Mg2ZrHg2Pb6O17 (P-1)
functional: ML-HSE
electronic contribution to the dielectric constant: 5.18